Machine-learning estimates, not calculations

| formula | space group | case | method | remark | result |
|---|---|---|---|---|---|
| 4H-SiC | - | Fe-Ni pair (Feᵢ–Niᵢ) | ML-predicted HSE06 hybrid DFT | - | E_bind (Feᵢ• + Niᵢ• → (Feᵢ–Niᵢ)••, energy cost of separating the pair) 0.14 eV |
| SrTiO3 | I4/mcm | W migration by the interstitial mechanism, tetragonal, charge +4 | ML-r2SCAN meta-GGA | - | migration barrier 2.95 eV |
| monoclinic HfO₂ | P2₁/c, no. 14 | Nb-Li pair (Nb_Hf–Liᵢ) | estimated HSE06 hybrid DFT | - | E_bind (neutral defects, energy cost of separating the pair) 1.45 eV |
| corundum (Al₂O₃) | - | Ag-C pair (Ag_Al–C_Al) | ML-estimated HSE06 hybrid DFT | shallow levels aren't counted | transition level ε(2−/−) measured from the VBM 5.63 eV |